Cu2Rh3Pt3 (space group C2/m)
functional: ML-r2SCAN
ε″ (interband, 0.75 eV): 122

Sc₄BiSr (space group I4mm)
functional: ML-r2SCAN
ε″ (interband, 0.75 eV): 27.4

Au₂RhIn (space group P4/mmm)
functional: ML-r2SCAN
ε″ (interband, 0.75 eV): 34.9

Zr₆NiSb₂ (space group P6̄2m)
functional: ML-r2SCAN
ε″ (interband, 0.75 eV): 34.3